Approximate values from a learned model for materials that may not exist (not simulated directly).

ML-r²SCAN+rVV10 gives niobium diarsenide (20-1) (C2/m) covered by Cs2P3(001) (Fmmm) (remark: this method failed a lab check) a work of separation of 0.47 J/m². ML-r²SCAN+rVV10 predicts that SiC2N4(110) (Pn-3m) covered by Ta3AlC2(0001) (P63/mmc) (remark: this method failed a lab check) has a work of separation of 1.71 J/m².